Learned estimates of DFT results for known or invented materials (not first-principles results)

When K3SbTeS3 [R3c] is calculated with ML-r2SCAN+rVV10, the cohesive energy is 3.16 eV/atom.
When Cs3Zn2CdP3 [P1] is calculated with ML-r2SCAN+rVV10, the cohesive energy is 2.42 eV/atom.
When Ca₂Pa₃Pd₅Au₁₄ [Amm2] is calculated with ML-r²SCAN, the cohesive energy is 4.36 eV/atom.
We ran ML-r2SCAN+rVV10 on SrRu₃GaIn₂ [P1] and found that its cohesive energy is 4.49 eV/atom.
We ran ML-r2SCAN+rVV10 on Y3N2Cl3 [Cmcm] and found that its cohesive energy is 5.75 eV/atom.
We ran ML-r²SCAN on NbSc₂B [R3̄m] and found that its cohesive energy is 5.34 eV/atom.
When NbRhAu₃As₃ [P6̄m2] is calculated with ML-r2SCAN+rVV10, the cohesive energy is 4.31 eV/atom.
When Ba3AgIn [Cmcm] is calculated with ML-r2SCAN+rVV10, the cohesive energy is 2.77 eV/atom.
We ran ML-r²SCAN on sodium phosphide [P1] and found that its cohesive energy is 2.08 eV/atom.
We ran ML-r²SCAN on Y₇Mg₃Sc₃Au₂ [P1̄] and found that its cohesive energy is 3.81 eV/atom.
We ran ML-r²SCAN on CePtAl [C2/m] and found that its cohesive energy is 5.54 eV/atom.
When Al4AuN2 [P3m1] is calculated with ML-r²SCAN, the cohesive energy is 4.91 eV/atom.
We ran ML-r²SCAN on Li2MgHg4TiS8 [P-4] and found that its cohesive energy is 3.04 eV/atom.
We ran ML-r²SCAN on Fe₁₁Rh₂Pt₃ [Pm3̄m] and found that its cohesive energy is 5.17 eV/atom.
When Cs₄Cu₄AsP₃S₁₂ [P1̄] is calculated with ML-r2SCAN+rVV10, the cohesive energy is 3.63 eV/atom.
When Rb₃Ca₃NpS₈ [R3̄m] is calculated with ML-r²SCAN, the cohesive energy is 4.23 eV/atom.